Approximate values from a learned model.

When a (0 1 0) slab of CaMgH4 (calcium magnesium hydride) (space group P2_1/c, #14) (from the bulk band edges) is calculated with ML-HSE06, the ionisation energy is 5.8 eV. When the (111) surface of Pt2MgAl (space group P4/mmm) is calculated with ML-RPBE, the Ead of O using RPBE is 0.0 eV.